Approximate values from a learned model for known or invented materials.

When La2Pt4AgAs3 (P-4m2, no. 115) is calculated with ML-DFT-r2SCAN, the spectral width of the hyperbolic regime is 0.000 eV.